* PtS₂ monolayer contacted by Ru(10-11): ML-r2SCAN+rVV10 with HSE06 band edges (remark: this method failed a lab check) barrier height ΦBn 1.4 eV
* BiOBr monolayer contacted by PtTe: ML-r2SCAN+rVV10 with HSE06 band edges (remark: this method failed a lab check) barrier height ΦBn 0.0 eV
* monolayer BiOBr on Pd(110): ML-r2SCAN+rVV10 with HSE06 band edges (remark: this method failed a lab check) barrier height ΦBn -0.2 eV
* monolayer MoSi2N4 on Al(110): ML-r2SCAN+rVV10 with HSE06 band edges (remark: this method failed a lab check) barrier height ΦBn 0.2 eV
* monolayer MoTe2 on PdBi2: ML-r2SCAN+rVV10 with HSE06 band edges (remark: this method failed a lab check) barrier height ΦBn 0.4 eV
* monolayer PtTe2 on TaS2: ML-r2SCAN+rVV10 with HSE06 band edges (remark: this method failed a lab check) barrier height ΦBn 1.1 eV
* SnSe monolayer contacted by Pd(100): ML-r2SCAN+rVV10 with HSE06 band edges (remark: this method failed a lab check) barrier height ΦBn 0.6 eV
* monolayer WSe2 on TaC(100): ML-r2SCAN+rVV10 with HSE06 band edges (remark: this method failed a lab check) barrier height ΦBn 0.3 eV
* monolayer α-In2Se3 (tetrahedral In down) on VSe2: ML-r2SCAN+rVV10 with HSE06 band edges (remark: this method failed a lab check) barrier height ΦBn 1.1 eV
* InSe monolayer contacted by Re(10-10): ML-r2SCAN+rVV10 with HSE06 band edges (remark: this method failed a lab check) barrier height ΦBn 1.0 eV
* monolayer arsenene on Pb(110): ML-r2SCAN+rVV10 with HSE06 band edges (remark: this method failed a lab check) barrier height ΦBn 0.6 eV
* antimonene monolayer contacted by NiSi₂(110): ML-r2SCAN+rVV10 with HSE06 band edges (remark: this method failed a lab check) barrier height ΦBn 0.8 eV